Machine-learning estimates, not calculations

Task: estimate the ML-predicted r²SCAN result for interstitial B diffusion in cuprite dicopper oxide (charge state +3).
Answer: migration barrier 0.89 eV

Q: What does ML-predicted r²SCAN give for interstitial Mo diffusion in β-gallia (charge state 0)?
A: The migration barrier is 1.03 eV.